Estimates for ideal, clean interfaces

Compound  Method  Remark  Result
L12 ScRh3 (100)/cubic Laves phase NdMg2 (100) junction  ML-r2SCAN+rVV10  -  interface separation energy 3.8 J/m^2
cubic GaAs (110)/rhombohedral CaCN2 (11-20) junction  ML-r2SCAN+rVV10  -  interface separation energy 0.8 J/m^2
W (110) coating on orthorhombic perovskite-structured CaTiO3 (100)  ML-r2SCAN+rVV10  this method failed a lab check: a work of adhesion's change between two substrates  work of interfacial separation per unit area 2 J/m^2
Fm-3m Pb(100) on R-3m KYS2(0001)  ML-r2SCAN+rVV10  this method failed a lab check: work of separation  interface separation energy 0.2 J/m^2
orthorhombic TcP3 (100)/C54 RuAl2 (101) junction  ML-r2SCAN+rVV10  -  interface separation energy 2.7 J/m^2
hexagonal Ti3Se4 (10-10)/rhombohedral Ni3C (01-12) junction  ML-r2SCAN+rVV10  -  interface separation energy 2.2 J/m^2
cubic LuRh2 (100)/hexagonal Ru (10-11) junction  ML-r2SCAN+rVV10  -  interface separation energy 4.4 J/m^2
face-centered cubic Pd (111)/tetragonal NbAs (001) junction  ML-r2SCAN+rVV10  -  interface separation energy 5.1 J/m^2
R-3c LaAlO3(10-14) on Cc Cu2SiS3(010)  ML-r2SCAN+rVV10  -  interface separation energy 1.3 J/m^2
Pm-3m HoTl(110) on Pm-3m SrTiO3(110)  ML-r2SCAN+rVV10  this method failed a lab check: work of separation  interface separation energy 2.2 J/m^2
cubic AuZn (110)/rhombohedral RbDyO2 (10-14) junction  ML-r2SCAN+rVV10  this method failed a lab check: work of separation  interface separation energy 0.9 J/m^2
cubic ZnTe (111)A/rhombohedral BiI3 (01-12) junction  ML-r2SCAN+rVV10  -  interface separation energy 0.8 J/m^2
P6/mmm NbAu2(11-20) on P-3m1 Ta2C(10-10)  ML-r2SCAN+rVV10  -  interface separation energy 4.8 J/m^2
trigonal IrGe4 (0001)/hexagonal Pt2B (0001) junction  ML-r2SCAN+rVV10  -  interface separation energy 3 J/m^2
D0a Cu3Al (021)/cubic SiGe (110) junction  ML-r2SCAN+rVV10  this method failed a lab check: work of separation  interface separation energy 2.2 J/m^2
tetragonal Pt2Si (101)/β-TeO3 (01-12) junction  ML-r2SCAN+rVV10  this method failed a lab check: work of separation  interface separation energy 2.3 J/m^2
Sb (0001) coating on orthorhombic perovskite-structured YAlO3 (010)  ML-r2SCAN+rVV10  this method failed a lab check: a work of adhesion's change between two substrates  work of interfacial separation per unit area 0.9 J/m^2
orthorhombic PtSi (011)/face-centered cubic Pt (100) junction  ML-r2SCAN+rVV10  -  interface separation energy 4.1 J/m^2
Sr (001) coating on rock salt-structured BaO (110)  ML-r2SCAN+rVV10  this method failed a lab check: a work of adhesion's change between two substrates  work of interfacial separation per unit area 0.9 J/m^2
Ni (111) coating on CuAl2-structured Ni2B (101)  ML-r2SCAN+rVV10  this method has passed no lab check, and failed one on pairs that react  work of interfacial separation per unit area 4.2 J/m^2
orthorhombic LaRhO3 (001)/cubic Si (100) junction  ML-r2SCAN+rVV10  -  interface separation energy 3 J/m^2
cubic GaP (110)/double perovskite Ca3WO6 (001) junction  ML-r2SCAN+rVV10  -  interface separation energy 1.2 J/m^2
cubic AuZn (100)/orthorhombic Te2SO7 (010) junction  ML-r2SCAN+rVV10  this method failed a lab check: work of separation  interface separation energy 0.5 J/m^2
rhombohedral Ni3S2 (21-31)/A15 W (110) junction  ML-r2SCAN+rVV10  -  interface separation energy 3.5 J/m^2